Learned estimates of DFT results (not simulated directly)

orthorhombic C8H8Cl4N4Mg (space group Cmcm)
functional: ML-r2SCAN with spin–orbit coupling
spin-splitting parameter α of the valence band: 0.0000 eV Å

C14H12S6 (space group C2/c)
functional: ML-r2SCAN with spin–orbit coupling
spin-splitting parameter α of the valence band: 0.0000 eV Å

cubic Tl3VSe4 (space group I-43m)
functional: ML-r2SCAN with spin–orbit coupling
spin-splitting parameter α of the valence band: 0.1765 eV Å

tetragonal Al2TeO6 (space group P4_2/mnm)
functional: ML-r2SCAN with spin–orbit coupling
spin-splitting parameter α of the valence band: 0.0000 eV Å

Rb4I3BrCl12F4 (space group P-42m)
functional: ML-r2SCAN with spin–orbit coupling
spin-splitting parameter α of the valence band: 0.0631 eV Å

CeUO5 (space group C2/c)
functional: ML-r2SCAN with spin–orbit coupling
spin-splitting parameter α of the valence band: 0.0000 eV Å

monoclinic Li2Cu2IrO6 (space group C2/m)
functional: ML-r2SCAN with spin–orbit coupling
spin-splitting parameter α of the valence band: 0.0000 eV Å

orthorhombic SrPdO2 (space group Cmcm)
functional: ML-r2SCAN with spin–orbit coupling
spin-splitting parameter α of the valence band: 0.0000 eV Å

monoclinic Cs2SrZn2O4 (space group C2/m)
functional: ML-r2SCAN with spin–orbit coupling
spin-splitting parameter α of the valence band: 0.0000 eV Å

orthorhombic CuAuS (space group Cmcm)
functional: ML-r2SCAN with spin–orbit coupling
spin-splitting parameter α of the valence band: 0.0000 eV Å

monoclinic RuPbO4 (space group C2/m)
functional: ML-r2SCAN with spin–orbit coupling
spin-splitting parameter α of the valence band: 0.0000 eV Å

orthorhombic In(SH)S (space group Pna2_1)
functional: ML-r2SCAN with spin–orbit coupling
spin-splitting parameter α of the valence band: 0.0803 eV Å